Crystal & System & Method & Remark & ε(-/0) − E$_{v}$ [eV] \\
\hline
P-phase Cu$_{2}$MoS$_{4}$ & niobium dopant on a molybdenum site & ML-HSE & further charges may be stable & 0.48 \\